# Properties predicted by machine learning (not first-principles results)

We ran ML-DD-RSH-CAM on a H(i) center in Lu2 O6 W1 (space group P2/c) (remark: further charges may be stable) and found that its acceptor level (0/−) above Ev is 5.39 eV.
When AgBr(100) deposited on Cu3TaTe4(110) is calculated with ML-r²SCAN+rVV10 (remark: this method failed a lab check), the separation work is 0.64 J/m^2.
We ran ML-HSE06 on N on O's site in Sr3Ca3Sn2O10 (space group P21) (remark: further charges may be stable) and found that its acceptor level (0/−) above Ev is 2.02 eV.
We ran ML-r²SCAN on Fe25 Zn4 (space group I-43m) and found that its predicted band-gap energy is 0.00 eV.
When Sr0.5Ca0.5SnO3/CaZrO3, (001) orientation, at the in-plane lattice constant of GdScO3 is calculated with an ML model of a dielectric-dependent hybrid + spin-orbit coupling (remark: this method failed a lab check), the CBO (CaZrO3 − Sr0.5Ca0.5SnO3) is 1.77 eV.
When Lu vacancy in AgZn2LuS4 (space group I-42m) is calculated with ML-HSE06 (remark: further charges may be stable), the donor level (+/0) above Ev is 0.75 eV.
We ran ML-r²SCAN+rVV10 on Al1 In4 Li1 S5 Se3 (space group R3m) and found that its B0 is 58 GPa.
When InGaAs (93.75% In)/InAlSb (6.25% In), (001) orientation, at the in-plane lattice constant of InP is calculated with ML-HSE06 + spin-orbit coupling (remark: this method failed a lab check), the VBO (In0.9375Ga0.0625As − In0.0625Al0.9375Sb) is -0.39 eV.
When a (21-30)-oriented As1 Ge1 Na1 surface (space group P63mc) is calculated with ML-r²SCAN, the ionization energy is 3.63 eV.
When monolayer PdSe2/Ag(100) is calculated with ML-r²SCAN+rVV10 with HSE06 band edges (remark: this method failed a lab check), the Schottky barrier height for electrons is 0.68 eV.
When Li2Zn2(C2O4)3·2H2O (space group P21/c) is calculated with ML-r²SCAN+rVV10, the conduction-band effective mass is 8.3 mₑ.
We ran ML-r²SCAN+rVV10 on CuZn(110) on top of Si2N2O(110) (remark: this method failed a lab check) and found that its ideal work of separation (W_sep) is 1.58 J/m^2.
We ran ML-r²SCAN on Al1 In2 Li2 Pd2 Sc1 (space group Imm2) and found that its modulus of rigidity is 42.4 GPa.
When Ge1 Ir8 P1 (space group I-42m) is calculated with ML-r²SCAN, the predicted band-gap energy is 0.00 eV.
We ran ML-r²SCAN+rVV10 with HSE06 band edges on a Bi(01-12) contact to ZnSb2O6(100) (remark: this method failed a lab check) and found that its Schottky barrier height for electrons is -0.29 eV.
When a-ZrO2 with a crystalline MoSc metal gate is calculated with ML-r²SCAN (remark: a learned potential made the glass), the work of separation with slabs frozen at the interface geometry is 4.64 J/m^2.
We ran ML-HSE06 + spin-orbit coupling on AlGaAs (31.25% Al)/GaAsSb (6.25% Sb), (001) orientation, at the in-plane lattice constant of GaSb (remark: this method failed a lab check) and found that its CBO (GaAs0.9375Sb0.0625 − Al0.3125Ga0.6875As) is -0.27 eV.
When Ga2Si3O8 (space group C2/c) is calculated with ML-HSE06, the clamped-ion dielectric permittivity ε(∞) is 2.75.
We ran ML-r²SCAN on a-ZrO2 with a Zr3Tl metal gate (remark: a learned potential made the glass) and found that its work of separation with slabs frozen at the interface geometry is 3.19 J/m^2.
We ran ML-r²SCAN with HSE06's shift on amorphous P42Te30S28 (remark: a learned potential made the glass; this method failed a lab check) and found that its predicted Tauc gap energy ET is 1.00 eV.
We ran ML-r²SCAN+rVV10 with HSE06 band edges on Fm-3m Cu(100) on P212121 BaGeO3(001) (remark: this method failed a lab check) and found that its Schottky barrier height for electrons is 1.22 eV.
When a-Al0.65Ca0.27Ti0.08O1.41 is calculated with ML-r²SCAN+rVV10 (remark: a learned potential made the glass), the elastic modulus (E) is 107 GPa.
When a Br(O) center in N1 O3 Sr1 (space group R-3c) is calculated with ML-r²SCAN with HSE06 band edges (remark: further charges may be stable), the donor level (+/0) above Ev is 1.69 eV.
When Mg(0001) deposited on LiO(0001), lattice match 2 is calculated with ML-r²SCAN+rVV10 (remark: this method failed a lab check), the separation work is 6.17 J/m^2.
When Ga6 Mo1 O12 (space group R-3) is calculated with ML-r²SCAN, the B0 is 210 GPa.
We ran ML-r²SCAN on Mg1 Ra1 S2 (space group R-3m) and found that its mh* is 0.90 mₑ.
When ScRh2P2 (space group I4/mmm) is calculated with ML-r²SCAN, the ρ(300 K) is 40.0 μΩ cm.
We ran an ML model of a dielectric-dependent hybrid + spin-orbit coupling on PbHfO3/SrTi0.75Ge0.25O3, (001) orientation, at the in-plane lattice constant of Ba0.5Pb0.5ZrO3 (remark: this method failed a lab check) and found that its VBO (PbHfO3 − SrTi0.75Ge0.25O3) is 0.34 eV.
We ran ML-r²SCAN on a dilute Cr solute in Ag (space group P63/mmc) and found that its solution energy E_sol (elemental solute reference) is 0.75 eV.
We ran ML-r²SCAN+U on Br2 Co1 O3 Sb2 (space group P-1) and found that its predicted band-gap energy is 2.84 eV.
When Cr3Si on β-Ga2O3(-201) is calculated with ML-r²SCAN with HSE06 band edges (remark: this method failed a lab check), the Schottky barrier height for electrons is 0.08 eV.
We ran ML-r²SCAN+U on Mn1 O16 Sn1 Ti6 (space group Cmm2) (remark: without LO-TO splitting) and found that its highest Γ-point phonon frequency is 827 1/cm.